compound	symmetry	system	theory	result
B₂Co₅Mg₂Zn	P4/mbm, #127	magnesium vacancy diffusion, path: the easiest	ML-r2SCAN on a learned potential's paths	migration barrier 1.21 eV
Ni₆P₅Sb₂Y₁₂	P1̄, #2	-	ML-r2SCAN meta-GGA	K0 88 GPa
CsF₂O₃SeTm	P2₁/c, #14	-	ML-r2SCAN meta-GGA	electron band mass 3.4 mₑ
IrCu8	I4/mmm	(301) surface	ML-r2SCAN meta-GGA	WF 4.93 eV